{"formula": "GaGeO₃", "sg": "R-3", "xc": "ML-DFT-r2SCAN", "predicted band gap [eV]": 2.93}
{"formula": "FeNi₃", "sg": "Pm-3m", "case": "(111) surface", "xc": "ML-RPBE", "RPBE ΔE_ads(*H) [eV]": -0.45}
{"formula": "Ba₀.₅Sr₀.₅HfO₃/Sr₀.₅Pb₀.₅SnO₃ interface on a (001) Sr₀.₅Pb₀.₅SnO₃ substrate", "xc": "an ML model of a dielectric-dependent hybrid + SOC", "remark": "this method failed a lab check", "VBO (Ba₀.₅Sr₀.₅HfO₃ relative to Sr₀.₅Pb₀.₅SnO₃) [eV]": -0.87}
{"formula": "amorphous SiO₂/HfO₂ stack with an oxide layer whose cations are 50% polonium and 50% yttrium at a combined areal density of 3.6×10¹⁴ cm⁻²", "xc": "ML-DFT-r2SCAN", "remark": "a learned potential made the glass; this method failed a lab check; the HfO2 is largely crystalline", "change in threshold voltage [V]": -0.736}
{"formula": "C₂₂H₁₈CoN₂O₁₀", "sg": "P-1", "xc": "ML-r2SCAN+rVV10", "electron effective mass [m_e]": 5.9}
{"formula": "MgFeIn₄", "sg": "Pmma", "xc": "ML-DFT-r2SCAN", "electron-phonon resistivity at 300 K [μΩ·cm]": 48}
{"formula": "rhombohedral trifluoride-type AlF₃ (10−10)–Sn (100) interface", "xc": "ML-r2SCAN+rVV10 with HSE06 band edges", "barrier height ΦBn [eV]": 1.94}
{"formula": "RhSbAs", "sg": "P2₁/c", "case": "substitutional Te impurity at the As site, in the growth that favours it most", "xc": "ML-r2SCAN with HSE06 band edges", "remark": "further charges may be stable", "formation energy (EF = Eg/2) [eV]": 0.28}